# Predictions of a model fitted to DFT for possibly hypothetical materials (not calculations)

Crystal & Symmetry & System & Functional & Surface energy per unit area [J m-2] \\
\hline
NaCuSe$_2$(010) surface & Cccm, #66 & - & ML-r2SCAN meta-GGA & 0.21 \\
MoSeS & P-6m2 & (11-20) surface & ML-r2SCAN+rVV10 & 1.82 \\
ZnMnSe$_2$(10-10) surface & P3m1, #156 & - & ML-r2SCAN meta-GGA & 0.41 \\
TaRh(100) surface & Pm-3m, #221 & - & ML-r2SCAN meta-GGA & 2.50 \\
MgPb$_2$S$_3$(011) surface & Immm, #71 & - & ML-r2SCAN+rVV10 & 0.46 \\
CaSeO$_4$(100) surface & Cmce, #64 & - & ML-r2SCAN meta-GGA & 0.37 \\
Ni$_2$SiO$_4$ spinel(100) surface & - & - & ML-r2SCAN meta-GGA & 1.74 \\
U$_8$NbHf$_2$Tc(100) surface & Pmmm, #47 & - & ML-r2SCAN+rVV10 & 2.50 \\
MnGeO$_4$(010) surface & Cmmm, #65 & - & ML-r2SCAN+U & 1.08 \\
Na6CdBr8 & Fm-3m & (100) surface & ML-r2SCAN meta-GGA & 0.18 \\
SrPt$_3$(201) surface & Pmmn, #59 & - & ML-r2SCAN meta-GGA & 1.19 \\
SrBaFeNbO$_6$(100) surface & Cc, #9 & - & ML-r2SCAN meta-GGA & 1.12 \\